These calculated values have been blurred a little, so none is exact

According to approximate HSE06, W substituting for Hf paired with Y occupying one Hf site at nearest-neighbour distance in monoclinic HfO2 (remark: the host may rearrange around Y_Hf(+1)) has a binding energy evaluated at the host's own trapped hole's level of -0.15 eV.